Machine-learning estimates, not calculations

[ML-r2SCAN+rVV10] cubic LaMg(111)/cubic ZnS(110) junction (remark: this method failed a lab check: work of separation): interface separation energy = 1.53 J/m2
[ML-r2SCAN+rVV10] Pt(001) on Al-ended Ti2AlC(0001) (211 MAX structure) (remark: this method has passed no lab check, and failed one on pairs that react): work of interfacial separation per unit area = 5.72 J/m2
[ML-r2SCAN+rVV10] cubic BeSe(111)A/hexagonal ZnS(101̄0) junction: interface separation energy = 0.74 J/m2
[ML-r2SCAN+rVV10] Fm-3m LaBi(100) on Fm-3m LiH(100) (remark: this method failed a lab check: work of separation): interface separation energy = 0.4 J/m2